# Learned estimates of DFT results for materials that may not exist (not simulated directly)

We ran ML-r²SCAN+U on CoMn(PO4)2 [No. 11] (remark: without LO-TO splitting) and found that its highest-frequency Γ mode without LO–TO splitting is 1196 cm^-1.
We ran ML-r²SCANh on ScZn5GaMoO11 [No. 160] (remark: without LO-TO splitting) and found that its highest-frequency Γ mode without LO–TO splitting is 804 cm^-1.
When Lu3IrO6 [No. 148] is calculated with ML-r²SCAN (remark: without LO-TO splitting), the highest-frequency Γ mode without LO–TO splitting is 655 cm^-1.
When Sr3CaRuO6 [No. 160] is calculated with ML-r²SCAN (remark: without LO-TO splitting), the highest-frequency Γ mode without LO–TO splitting is 617 cm^-1.
When Ti4Mn5Zn2WAu7 [No. 123] is calculated with ML-r²SCAN (remark: without LO-TO splitting), the highest-frequency Γ mode without LO–TO splitting is 254 cm^-1.
When Ga2Se5 [Cc] is calculated with ML-r²SCAN+rVV10 (remark: without LO-TO splitting), the highest-frequency Γ mode without LO–TO splitting is 305 cm^-1.
When SrZr2O5 [No. 65] is calculated with ML-r²SCAN+U+rVV10 (remark: without LO-TO splitting), the highest-frequency Γ mode without LO–TO splitting is 798 cm^-1.
We ran ML-r²SCAN on SrS3O10 [No. 14] (remark: without LO-TO splitting) and found that its highest-frequency Γ mode without LO–TO splitting is 1406 cm^-1.
When ThGeSe4 [No. 12] is calculated with ML-r²SCAN+rVV10 (remark: without LO-TO splitting), the highest-frequency Γ mode without LO–TO splitting is 278 cm^-1.
When LiNi2O5 [No. 12] is calculated with ML-HSE (remark: without LO-TO splitting), the highest-frequency Γ mode without LO–TO splitting is 1135 cm^-1.
When Sr2Ac3MgAg3As6 [No. 1] is calculated with ML-r²SCAN+rVV10 (remark: without LO-TO splitting), the highest-frequency Γ mode without LO–TO splitting is 229 cm^-1.
When LiFr3Mo2O8 [No. 4] is calculated with ML-r²SCAN (remark: without LO-TO splitting), the highest-frequency Γ mode without LO–TO splitting is 923 cm^-1.